Surrogate-model predictions

Compound & Method & Remark & Result \\
\hline
P6/mmm zirconium diboride (10-11) on a Pm-3m Sr3SnO(110) substrate & ML-r²SCAN+rVV10 & - & ideal work of separation (W_sep) 1.1 J m-2 \\
Pnma germanium selenide (001) on a F-43m zinc sulfide (110) substrate & ML-r²SCAN+rVV10 & - & ideal work of separation (W_sep) 0.4 J m-2 \\
Pm-3m ruthenium aluminide (100) on a Fm-3m lead selenide (110) substrate & ML-r²SCAN+rVV10 & this method failed a lab check: work of separation & ideal work of separation (W_sep) 2.6 J m-2 \\
I4/mcm ditantalum silicide (211) on a Fd-3m LaMg2(100) substrate & ML-r²SCAN+rVV10 & - & ideal work of separation (W_sep) 2.5 J m-2 \\
titanium(0001) in contact with Zr-terminated calcium zirconate (010) & ML-r²SCAN+rVV10 & this method failed a lab check: a work of adhesion's change between two substrates & separation work 2.4 J m-2 \\
P-3m1 dititanium oxide (0001) on a P6_3/mmc zirconium(0001) substrate & ML-r²SCAN+rVV10 & - & ideal work of separation (W_sep) 4 J m-2 \\
P6/mmm aluminum diboride (10-11) on a Fm-3m neodymium monoselenide (100) substrate & ML-r²SCAN+rVV10 & - & ideal work of separation (W_sep) 1.9 J m-2 \\
Pm-3m PdCu3(110) on a P6_3/mmc magnesium(10-11) substrate & ML-r²SCAN+rVV10 & - & ideal work of separation (W_sep) 2.8 J m-2 \\
Fm-3m potassium chloride (100) on a P6_3/mmc SrCuAs(10-10) substrate & ML-r²SCAN+rVV10 & - & ideal work of separation (W_sep) 0.6 J m-2 \\
Pa-3 palladium diantimonide (110) on a Pm-3m TiIr3(110) substrate & ML-r²SCAN+rVV10 & - & ideal work of separation (W_sep) 3.5 J m-2 \\
Pm-3m ErMg(100) on a P6_422 tantalum disilicide (10-11) substrate & ML-r²SCAN+rVV10 & - & ideal work of separation (W_sep) 3.3 J m-2 \\
Pm-3m LuMg(110) on R-3c InF3(01-12) & ML-r²SCAN+rVV10 & this method failed a lab check: work of separation & ideal work of separation (W_sep) 4.1 J m-2 \\